cubic MgRh2O4(110) on β-BeO2H2(011), lattice match 3 by ML-r2SCAN+rVV10 → interfacial dipole shift 0.70 eV
orthorhombic Y4C5(010) on cubic NaBr(110), lattice match 2 by ML-r2SCAN+rVV10 → interfacial dipole shift 0.50 eV
cubic CoSi(110) on orthorhombic Si2N2O(110) by ML-r2SCAN+rVV10 → interfacial dipole shift 0.21 eV
rhombohedral KPrO2(0001) on rhombohedral RbYS2(0001) by ML-r2SCAN+rVV10 → interfacial dipole shift 0.01 eV
R-3m HgIn(01-12) on I-42d SiO2(110) by ML-r2SCAN+rVV10 → interfacial dipole shift -3.06 eV
orthorhombic PdGe(101) on orthorhombic Si2N2O(110) by ML-r2SCAN+rVV10 → interfacial dipole shift -0.53 eV
hexagonal Nb3Te4(11-20) on columbite MgNb2O6(100) by ML-r2SCAN+rVV10 → interfacial dipole shift 1.46 eV
orthorhombic Ba2ZnSb2(110) on orthorhombic ZnSiN2(010) by ML-r2SCAN+rVV10 → interfacial dipole shift -2.10 eV